Output of a DFT surrogate for real and hypothetical materials (not first-principles results):

Task: estimate the ML-HSE06 with spin–orbit coupling result for In0.3125Al0.3125Ga0.375P/AlAs0.6875Sb0.3125 on InP(110) (remark: this method failed a lab check).
Answer: CBO (AlAs$_{0.6875}$Sb$_{0.3125}$ − In$_{0.3125}$Al$_{0.3125}$Ga$_{0.375}$P) 0.38 eV

Q: What does ML-HSE06 with spin–orbit coupling give for the junction between AlAsP (P content 87.5%) and ZnSe, coherently strained to (001)-oriented ZnSe$_{0.8125}$Te$_{0.1875}$ (remark: this method failed a lab check)?
A: The CBO (ZnSe − AlAs$_{0.125}$P$_{0.875}$) is 0.24 eV.